Estimated by a model fitted to DFT

B2 TbZn(110)/cubic NiAl(111) interface by ML-estimated r2SCAN+rVV10 => work of separation 3.16 J m⁻²
full-Heusler Co2FeSi(111)/face-centered cubic Pt(100) interface by ML-estimated r2SCAN+rVV10 => work of separation 5.49 J m⁻²
orthorhombic WP2(010)/tetragonal CaMoO4(101) interface by ML-estimated r2SCAN+rVV10 (remark: this method failed a lab check: work of separation) => work of separation 0.56 J m⁻²
I41/amd WB(001) on R32 Ni3S2(10-11) by ML-estimated r2SCAN+rVV10 => work of separation 2.01 J m⁻²
NiAl(110) coating on Sn-terminated 211 MAX-type Ti2SnC(0001) by ML-estimated r2SCAN+rVV10 (remark: this method has passed no lab check, and failed one on pairs that react) => work of separation 2.06 J m⁻²
rock-salt ThGe(100)/chalcopyrite MgGeAs2(001) interface by ML-estimated r2SCAN+rVV10 (remark: this method failed a lab check: work of separation) => work of separation 1.67 J m⁻²
face-centered cubic Al(111)/rhombohedral ZnPdF6(0001) interface by ML-estimated r2SCAN+rVV10 (remark: this method failed a lab check: work of separation) => work of separation 5.15 J m⁻²
Fm-3m NiSi2(111) on P-6m2 WC(10-11) by ML-estimated r2SCAN+rVV10 => work of separation 3.31 J m⁻²
β-Co(110)/orthorhombic Pb3O4(110) interface by ML-estimated r2SCAN+rVV10 (remark: this method failed a lab check: work of separation) => work of separation 2.04 J m⁻²
Cmcm CaAg(001) on Pnma SrTa2O6(100) by ML-estimated r2SCAN+rVV10 (remark: this method failed a lab check: work of separation) => work of separation 1.47 J m⁻²
orthorhombic Pd3Te2(010)/palmierite-type Ba3V2O8(01-12) interface by ML-estimated r2SCAN+rVV10 (remark: this method failed a lab check: work of separation) => work of separation 0.67 J m⁻²
cubic TiRu(110)/face-centered cubic Pd(111) interface by ML-estimated r2SCAN+rVV10 => work of separation 4.97 J m⁻²